| Compound | Space group | Case | Functional | Remark | Result |
|---|---|---|---|---|---|
| Sr₃CaTe₄ | Cmmm | - | ML-r2SCAN+rVV10 | - | hole effective mass 0.64 mₑ |
| amorphous Hf65Zr26La9 oxynitride with 31% N | - | - | ML-r2SCAN+rVV10 | a learned potential made the glass | formation energy per atom (E_form) -3.07 eV per atom |
| BaMn₃S₄ | P2₁/m | - | ML-HSE06 hybrid DFT | - | predicted band gap 2.82 eV |
| K₂PtF₆ | Cmce | - | ML-r2SCAN meta-GGA | - | electronic dielectric constant 2.32 |
| SrZn₂Fe₃C₂ | Pm | - | ML-r2SCAN meta-GGA | - | elastic shear modulus 54 GPa |
| LaInBr₆ | C2 | - | ML-r2SCAN+rVV10 | - | effective mass of electrons 1.18 mₑ |
| CsGa₂P₃(110) surface | F-43m | - | ML-RPBE | - | H adsorption energy (RPBE) -0.28 eV |
| Al₂Se₃ | Cc | Si_Al defect, in the growth that favours it most | ML-r2SCAN with HSE06 band edges | further charges may be stable | defect formation enthalpy with the Fermi energy at midgap 1.01 eV |